Machine-learning estimates, not calculations

surrogate HSE06 run on α-quartz SiO2, Te on O's site next to interstitial C (remark: shallow levels aren't counted) finished: thermodynamic +1/0 level above the valence band = 3.39 eV
ML-HSE06 run on wurtzite ZnO, B_Zn-N_i complex (remark: shallow levels aren't counted) finished: ε(+2/+1) above the valence band maximum = 0.5 eV
ML-predicted HSE06 run on zinc-blende BAs, Hf in interstitial configuration with charge +1 finished: activation energy for migration = 3.04 eV
ML-estimated HSE06 run on Y2O3 (Ia-3), Si migration by the vacancy mechanism, bixbyite, on O's site, paired with a vacancy of O, charge -2 finished: migration barrier = 2.81 eV